A fitted model's guesses for materials that may not exist (not simulated directly):

compound & symmetry & theory & shear modulus [GPa] \\
\hline
YIr3B2 & P6/mmm & ML-r2SCAN & 134 \\
SrScP & P4/nmm & ML-r2SCAN+rVV10 & 23.4 \\
CaCo$_{3}$Mn$_{8}$F$_{48}$ (calcium cobalt manganese fluoride) & P$\bar{1}$ & ML-r2SCAN+U+rVV10 & 17.6 \\
Y-Al-Bi compound Y$_{5}$Al$_{2}$Bi$_{2}$ & Pnnm & ML-r2SCAN+rVV10 & 35.2 \\
Bi$_{2}$CoSnO$_{6}$ (bismuth cobalt tin oxide) & R$\bar{3}$m & ML-r2SCAN+U & 43.8 \\
CsKAgNbS4 & C2/c & ML-r2SCAN+rVV10 & 7.8 \\
Ca$_{2}$LaTaO$_{6}$ (calcium lanthanum tantalum oxide) & Pc & ML-r2SCAN & 67 \\
La$_{2}$SnTe$_{2}$ (lanthanum tin telluride) & P2$_{1}$/m & ML-r2SCAN+rVV10 & 25.2 \\
K$_{5}$SiAs$_{3}$ & Pnma & ML-r2SCAN+rVV10 & 11.2 \\
LaCu$_{3}$Ru$_{4}$O$_{12}$ (lanthanum copper ruthenium oxide) & Im$\bar{3}$ & ML-r2SCAN & 89 \\
Ca$_{2}$Ge$_{4}$Pb$_{4}$O$_{17}$ & C2/m & ML-r2SCAN & 42.3 \\
BaMoAs$_{2}$ (barium molybdenum arsenide) & Pmc2$_{1}$ & ML-r2SCAN & 26.2 \\
MgZn2BaS4 & I-42m & ML-r2SCAN & 25.0 \\
Sr$_{22}$Cu$_{7}$Cl$_{7}$O$_{23}$ & P$\bar{1}$ & ML-r2SCAN & 33.4 \\
La-Ni-Ga compound La$_{2}$Ni$_{16}$Ga & R3m & ML-r2SCAN & 69 \\
La3CuO6 & P2/m & ML-r2SCAN & 54 \\
Sn-Rh-Ga compound SnRh$_{4}$Ga$_{3}$ & I4/mmm & ML-PBEsol & 63 \\
Y4Zn3In & Im-3m & ML-r2SCAN & 38.5 \\
Ba-Cu-Ga compound Ba$_{2}$CuGa & R3m & ML-r2SCAN & 5.1 \\
Hg$_{2}$WCrO$_{8}$ (mercury tungsten chromium oxide) & Pc & ML-r2SCAN & 17.4 \\
ordered W$_{0.5}$Mo$_{2.5}$Tl & P$\bar{4}$m2 & ML-r2SCAN & 77 \\
CdInH$_{5}$ (cadmium indium hydride) & Pnma & ML-r2SCAN+rVV10 & 10.7 \\
Ba$_{3}$Sn$_{2}$Ge$_{4}$Sb$_{6}$ & I4/mmm & ML-r2SCAN+rVV10 & 19.6 \\
Ca-Pd-In compound CaPd$_{9}$In$_{2}$ & P4/mmm & ML-r2SCAN & 38.5 \\